Neural-network predictions for possibly hypothetical materials

When Tm5Cu2Mo4W6Au3O40 (space group Cm, monoclinic) is calculated with ML-HSE06, the electronic permittivity is 4.36.